A fitted model's guesses for possibly hypothetical materials.

[ML-r2SCAN with HSE06's shift] melt-quenched amorphous P0.54Ca0.34Al0.12O1.87 (remark: a learned potential made the glass; this method failed a lab check): index of refraction at 633 nm = 1.593